Surrogate-model predictions

Q: What does ML-r2SCAN+rVV10 give for Nb2C (100) grown on AgCd2GaS4 (100) (remark: this method failed a lab check: work of separation)?
A: The work of separation W_sep is 2.59 J m-2.

Task: estimate the ML-r2SCAN+rVV10 result for CaIn2P2 (0001) grown on hexagonal CdS (11-20).
Answer: work of separation W_sep 1.07 J m-2

Q: What does ML-r2SCAN+rVV10 give for Fm-3m Co(100) on P6/mmm AlB2(0001)?
A: The work of separation W_sep is 4.82 J m-2.

Q: What does ML-r2SCAN+rVV10 give for the interface between Pb (111) and ZrC (110) (rock salt structure) (remark: this method has passed no lab check, and failed one on pairs that react)?
A: The work of separation W_sep is 2.18 J m-2.

Task: estimate the ML-r2SCAN+rVV10 result for Bi (01-12) grown on rhombohedral GeTe (11-20) (remark: this method failed a lab check: work of separation).
Answer: work of separation W_sep 0.46 J m-2

Q: What does ML-r2SCAN+rVV10 give for Pm-3m Sr3SnO(110) on C2/m SrBi2O4(100) (remark: this method failed a lab check: work of separation)?
A: The work of separation W_sep is 0.47 J m-2.

Task: estimate the ML-r2SCAN+rVV10 result for Co2B (101) grown on Pt (111).
Answer: work of separation W_sep 4.62 J m-2

Task: estimate the ML-r2SCAN+rVV10 result for Ta2C (10-10) grown on BaSnO3 (100) (remark: this method failed a lab check: work of separation).
Answer: work of separation W_sep 3.27 J m-2

Q: What does ML-r2SCAN+rVV10 give for Ba3Nb2O8 (01-12) grown on NaHoS2 (10-14)?
A: The work of separation W_sep is 0.8 J m-2.

Task: estimate the ML-r2SCAN+rVV10 result for Mo (100) grown on ZnTe (100) (remark: this method failed a lab check: work of separation).
Answer: work of separation W_sep 2.34 J m-2

Q: What does ML-r2SCAN+rVV10 give for InBi (001) grown on SrTe (100) (remark: this method failed a lab check: work of separation)?
A: The work of separation W_sep is 0.4 J m-2.

Task: estimate the ML-r2SCAN+rVV10 result for Ru2Si (100) grown on SiGe (110) (remark: this method failed a lab check: work of separation).
Answer: work of separation W_sep 4.16 J m-2

Q: What does ML-r2SCAN+rVV10 give for PdCoO2 (0001) grown on LaRh (111)?
A: The work of separation W_sep is 4.15 J m-2.

Task: estimate the ML-r2SCAN+rVV10 result for TaNi3 (010) grown on FeAs2 (010) (remark: this method failed a lab check: work of separation).
Answer: work of separation W_sep 3.17 J m-2

Task: estimate the ML-r2SCAN+rVV10 result for α-W (110) grown on YCu5 (11-21).
Answer: work of separation W_sep 3.84 J m-2

Task: estimate the ML-r2SCAN+rVV10 result for TmIn3 (110) grown on ZrTe (10-11).
Answer: work of separation W_sep 1.86 J m-2